# ML estimates for materials that may not exist (not simulated directly)

Calculations on IrCu6Cr8O7 (space group No. 14) with ML-r²SCAN yield an average sound velocity of 3.17 km s⁻¹.
With ML-r²SCAN, we obtain for BiF2O6 (space group Imma) an average sound velocity of 1.81 km s⁻¹.
With ML-r²SCAN, we obtain for Y3Ru2Pd (space group P4/mmm) an average sound velocity of 2.72 km s⁻¹.
Calculations on BiInO3 (space group P21/c) with ML-r²SCAN yield an average sound velocity of 2.49 km s⁻¹.
Calculations on NiTaPaSr3O9 (space group No. 2) with ML-r2SCAN+U yield an average sound velocity of 3.33 km s⁻¹.
Calculations on Mn2Ba3N5 (space group No. 71) with ML-r²SCAN yield an average sound velocity of 2.75 km s⁻¹.
With ML-r²SCAN, we obtain for In5W2 (space group No. 127) an average sound velocity of 2.46 km s⁻¹.
Calculations on Ti3Zr3KO3 (space group No. 12) with ML-r²SCAN yield an average sound velocity of 3.82 km s⁻¹.
With ML-r²SCAN, we obtain for BiPtSbO6 (space group No. 163) an average sound velocity of 3.04 km s⁻¹.
With ML-r2SCAN+rVV10, we obtain for GdNaFr2I6 (space group No. 225) an average sound velocity of 1.44 km s⁻¹.
Calculations on Ca2La3ZrAl12 (space group C2) with ML-r²SCAN yield an average sound velocity of 3.87 km s⁻¹.
With ML-r²SCAN, we obtain for Mg2Ge6B (space group Fm-3m) an average sound velocity of 2.50 km s⁻¹.
Calculations on Ta2InSe6 (space group No. 136) with ML-r²SCAN yield an average sound velocity of 2.09 km s⁻¹.
Calculations on Ce4PSe2S (space group No. 10) with ML-r2SCAN+rVV10 yield an average sound velocity of 2.95 km s⁻¹.
With ML-r²SCAN, we obtain for La2CuAs4PdRh2 (space group P21/c) an average sound velocity of 2.61 km s⁻¹.
Calculations on Sc6Ni5Mn (space group Cmmm) with ML-r²SCAN yield an average sound velocity of 3.34 km s⁻¹.